Compound  Space group  System  Functional  Result
AlGa5Sb9N15  Cc, No. 9  -  ML-DFT (r2SCAN)  mean κ_lat at 300 K with no phonon–isotope scattering (r2SCAN phonon BTE) 8.7 W/(m·K)
SrAlNbO5  C2/c  at 300 K  ML-DFT (r2SCAN)  isotopically pure lattice thermal conductivity 3.7 W/(m·K)
CsDyZnSe3  Cmcm  at 300 K  ML-r2SCAN+rVV10  isotopically pure lattice thermal conductivity 1.60 W/(m·K)
Bi2Te2S  Pnma, No. 62  -  ML-r2SCAN+rVV10  mean κ_lat at 300 K with no phonon–isotope scattering (r2SCAN phonon BTE) 0.86 W/(m·K)
orthorhombic SmCrO3  -  -  ML-DFT (r2SCAN)  mean κ_lat at 300 K with no phonon–isotope scattering (r2SCAN phonon BTE) 9.5 W/(m·K)
Ca3Sb4  Fdd2, No. 43  -  ML-DFT (r2SCAN)  mean κ_lat at 300 K with no phonon–isotope scattering (r2SCAN phonon BTE) 1.16 W/(m·K)
Rb4AlAs2S7  P312, No. 149  -  ML-r2SCAN+rVV10  mean κ_lat at 300 K with no phonon–isotope scattering (r2SCAN phonon BTE) 0.54 W/(m·K)
LuBeSbTe  P3m1, No. 156  temperature: 300  ML-DFT (r2SCAN)  mean κ_lat at 300 K with no phonon–isotope scattering (r2SCAN phonon BTE) 9.2 W/(m·K)
KNaC6N8O  Pca21  at 300 K  ML-DFT (r2SCAN)  isotopically pure lattice thermal conductivity 0.77 W/(m·K)
antiperovskite Li3OI  -  temperature: 300  ML-DFT (r2SCAN)  mean κ_lat at 300 K with no phonon–isotope scattering (r2SCAN phonon BTE) 4.1 W/(m·K)
PbW2O8  C2/c  at 300 K  ML-DFT (r2SCAN)  isotopically pure lattice thermal conductivity 3.9 W/(m·K)
NaSr2SbTe  P-1, No. 2  -  ML-DFT (r2SCAN)  mean κ_lat at 300 K with no phonon–isotope scattering (r2SCAN phonon BTE) 1.44 W/(m·K)
Sr2CoInO5  Cmc21  at 300 K  ML-r2SCAN+U  isotopically pure lattice thermal conductivity 3.18 W/(m·K)
Cu2CdGeTeSe3  P1, No. 1  temperature: 300  ML-DFT (r2SCAN)  mean κ_lat at 300 K with no phonon–isotope scattering (r2SCAN phonon BTE) 3.6 W/(m·K)
Sr2In2SeTe4  P-3m1, No. 164  -  ML-r2SCAN+rVV10  mean κ_lat at 300 K with no phonon–isotope scattering (r2SCAN phonon BTE) 2.65 W/(m·K)
CaAl4Ge3F20  P21/c, No. 14  temp. 300 K  ML-DFT (r2SCAN)  isotopically pure lattice thermal conductivity 1.61 W/(m·K)
MgAl4SiAs6  Cm, No. 8  temp. 300 K  ML-DFT (r2SCAN)  isotopically pure lattice thermal conductivity 35 W/(m·K)
C13H9Cl2N5  P-1  at 300 K  ML-r2SCAN+rVV10  isotopically pure lattice thermal conductivity 1.53 W/(m·K)
Rb2CuP  Pnma, No. 62  temp. 300 K  ML-r2SCAN+rVV10  isotopically pure lattice thermal conductivity 0.91 W/(m·K)
Gd15Mn5Al5S21O14  P63, No. 173  temperature: 300  ML-r2SCAN+rVV10  mean κ_lat at 300 K with no phonon–isotope scattering (r2SCAN phonon BTE) 1.67 W/(m·K)
BaMgZnF6  P41212, No. 92  temp. 300 K  ML-DFT (r2SCAN)  isotopically pure lattice thermal conductivity 1.63 W/(m·K)
CdIn2S4  Fd-3m  -  ML-r2SCAN+rVV10  mean κ_lat at 300 K with no phonon–isotope scattering (r2SCAN phonon BTE) 5.9 W/(m·K)
InBr2  Pnna, No. 52  temp. 300 K  ML-r2SCAN+rVV10  isotopically pure lattice thermal conductivity 0.33 W/(m·K)
Ca3MoN4  C2/c, No. 15  -  ML-DFT (r2SCAN)  mean κ_lat at 300 K with no phonon–isotope scattering (r2SCAN phonon BTE) 3.7 W/(m·K)